{"compound": "Nb2NiRuSn2", "space_group": "I-42d", "system": "Sb_Sn defect", "method": "ML-HSE", "remark": "further charges may be stable", "transition level above valence band (+1/0) [eV]": 0.57}
{"compound": "Bi6HfO8(PO4)2", "space_group": "C2", "system": "Nb_Hf defect", "method": "ML-HSE", "remark": "further charges may be stable", "transition level above valence band (+1/0) [eV]": 3.26}
{"compound": "CsSmC₂O₆", "space_group": "C2/c", "system": "Cu replacing Sm", "method": "ML-r²SCAN with HSE06 band edges", "remark": "further charges may be stable; 4f levels left out", "transition level above valence band (+1/0) [eV]": 0.73}
{"compound": "Zn3Mo2O9", "space_group": "P21/m", "system": "H_i defect", "method": "ML-HSE", "remark": "further charges may be stable", "transition level above valence band (+1/0) [eV]": 3.33}
{"compound": "Na2AuSb", "space_group": "Cmcm", "system": "Ce_Na defect", "method": "ML-DD-RSH-CAM", "remark": "further charges may be stable", "transition level above valence band (+1/0) [eV]": 0.76}
{"compound": "KTlSiS3", "space_group": "C2/m", "system": "Al_Si defect", "method": "ML-HSE", "remark": "further charges may be stable", "transition level above valence band (+1/0) [eV]": 0.39}
{"compound": "Ti2Pd2AlBi", "space_group": "I-42d", "system": "Al vacancy", "method": "ML-HSE", "remark": "further charges may be stable", "transition level above valence band (+1/0) [eV]": 0.38}
{"compound": "CaY2Sc2O7", "space_group": "P42/mnm", "system": "V_O defect", "method": "ML-DD-RSH-CAM", "remark": "further charges may be stable", "transition level above valence band (+1/0) [eV]": 5.13}
{"compound": "LaV2O6(IO3)", "space_group": "Pbcm", "system": "vanadium-on-lanthanum antisite defect", "method": "ML-DD-RSH-CAM", "remark": "further charges may be stable", "transition level above valence band (+1/0) [eV]": 1.97}
{"compound": "ordered Cd0.8Zn0.2Te", "space_group": "R3m", "system": "Te_Cd defect", "method": "ML-HSE", "remark": "further charges may be stable", "transition level above valence band (+1/0) [eV]": 0.39}
{"compound": "magnesium orthotellurate (Mg3TeO6)", "space_group": "R-3", "system": "N_O defect", "method": "ML-HSE", "remark": "further charges may be stable", "transition level above valence band (+1/0) [eV]": 1.34}
{"compound": "PbGa4O7", "space_group": "Pmn21", "system": "V_O defect", "method": "ML-r²SCAN with HSE06 band edges", "remark": "further charges may be stable", "transition level above valence band (+1/0) [eV]": 2.10}